Estimated by a model fitted to DFT

Pm-3m LaZn(110) on P63/mmc Er(0001) was studied in ML-r²SCAN+rVV10, where its interfacial work of separation equals 2.16 J/m^2.
LaPt2(100)/ZrPtGe(100) was studied in ML-r²SCAN+rVV10, where its interfacial work of separation equals 3.4 J/m^2.
Within ML-r²SCAN+rVV10, strontium oxide (100)/cubic cadmium sulfide (100) is found to have an interfacial work of separation of 0.84 J/m^2.
Co(0001) on Li2O(110) (antifluorite structure) was studied in ML-r²SCAN+rVV10 (remark: this method failed a lab check: a work of adhesion's change between two substrates), where its interfacial work of separation equals 1.31 J/m^2.
Within ML-r²SCAN+rVV10, pentaniobium trisilicide (101)/trititanium aluminide (0001) is found to have an interfacial work of separation of 4.19 J/m^2.
tungsten carbide (10-10)/BaHfN2(001) was studied in ML-r²SCAN+rVV10 (remark: this method failed a lab check: work of separation), where its interfacial work of separation equals 1.3 J/m^2.
CaTi2O4(001)/Ta2Se(001) was studied in ML-r²SCAN+rVV10, where its interfacial work of separation equals 0.99 J/m^2.
Within ML-r²SCAN+rVV10, Cu3Au(111) on NbO(110) (niobium monoxide structure) (remark: this method has passed no lab check, and failed one on pairs that react) is found to have an interfacial work of separation of 2.99 J/m^2.
TaIr3(110)/silicon(100) was studied in ML-r²SCAN+rVV10 (remark: this method failed a lab check: work of separation), where its interfacial work of separation equals 4.87 J/m^2.
Within ML-r²SCAN+rVV10, P42/nmc ZrO2(100) on Fm-3m Cs2ZrCl6(100) is found to have an interfacial work of separation of 0.31 J/m^2.
Within ML-r²SCAN+rVV10, Fm-3m Pb(100) on Fm-3m LiCl(100) (remark: this method failed a lab check: work of separation) is found to have an interfacial work of separation of 0.29 J/m^2.
silver(111) on α-silicon nitride-type silicon nitride (0001) was studied in ML-r²SCAN+rVV10 (remark: this method failed its lab check), where its interfacial work of separation equals 0.79 J/m^2.
Fm-3m CaSe(100) on Fm-3m GeTe(111) was studied in ML-r²SCAN+rVV10, where its interfacial work of separation equals 0.4 J/m^2.
Within ML-r²SCAN+rVV10, LaCu2(10-11)/Ca3VN3(001) (remark: this method failed a lab check: work of separation) is found to have an interfacial work of separation of 1.59 J/m^2.
Pna21 CdP2(010) on P-1 HfZrO4(001) [baddeleyite (001)] was studied in ML-r²SCAN+rVV10, where its interfacial work of separation equals 0.59 J/m^2.
Within ML-r²SCAN+rVV10, TiAlN2(001) [rock salt (100)]/KSnAs(10-10) (remark: this method failed a lab check: work of separation) is found to have an interfacial work of separation of 0.96 J/m^2.
vanadium phosphide (10-10)/terbium nitride (100) was studied in ML-r²SCAN+rVV10 (remark: this method failed a lab check: work of separation), where its interfacial work of separation equals 1.42 J/m^2.
P-6m2 TaN(10-10) on Pmna PdP2O6(010) was studied in ML-r²SCAN+rVV10 (remark: this method failed a lab check: work of separation), where its interfacial work of separation equals 1.11 J/m^2.
Y3Ge5(001)/SmSI(0001) was studied in ML-r²SCAN+rVV10 (remark: this method failed a lab check: work of separation), where its interfacial work of separation equals 0.3 J/m^2.
strontium(001) on Sn-terminated titanium tin carbide (0001) was studied in ML-r²SCAN+rVV10 (remark: this method has passed no lab check, and failed one on pairs that react), where its interfacial work of separation equals 1.83 J/m^2.
sodium phosphide (0001)/magnesium oxide (100) was studied in ML-r²SCAN+rVV10, where its interfacial work of separation equals 0.39 J/m^2.
nickel carbide (01-12)/MgAl2Se4(0001) was studied in ML-r²SCAN+rVV10 (remark: this method failed a lab check: work of separation), where its interfacial work of separation equals 0.98 J/m^2.
Within ML-r²SCAN+rVV10, RbSmSe2(0001)/iron trigallide (111) is found to have an interfacial work of separation of 0.46 J/m^2.
niobium disilicide (10-10)/cobalt aluminide (100) was studied in ML-r²SCAN+rVV10, where its interfacial work of separation equals 5.51 J/m^2.
Within ML-r²SCAN+rVV10, manganese aluminum (001)/lanthanum monosulfide (100) is found to have an interfacial work of separation of 1.76 J/m^2.
Within ML-r²SCAN+rVV10, CaSnF6(01-12)/InGaAs2(100) [zincblende (110)] is found to have an interfacial work of separation of 0.52 J/m^2.
sodium(110)/RbTmS2(10-14) was studied in ML-r²SCAN+rVV10 (remark: this method failed a lab check: work of separation), where its interfacial work of separation equals 0.69 J/m^2.
Within ML-r²SCAN+rVV10, copper(I) chloride (110)/potassium hexachloroplatinate (110) is found to have an interfacial work of separation of 0.23 J/m^2.
gallium(100)/titanium(10-10) was studied in ML-r²SCAN+rVV10, where its interfacial work of separation equals 3.2 J/m^2.
Within ML-r²SCAN+rVV10, P63/mmc AuSn(0001) on Pm-3m Sr3BiN(100) (remark: this method failed a lab check: work of separation) is found to have an interfacial work of separation of 1.59 J/m^2.
Within ML-r²SCAN+rVV10, tantalum triselenide (001)/palladium monotelluride (10-10) is found to have an interfacial work of separation of 0.4 J/m^2.
Within ML-r²SCAN+rVV10, bismuth dioxide (100)/dicalcium silicate (010) is found to have an interfacial work of separation of 1.47 J/m^2.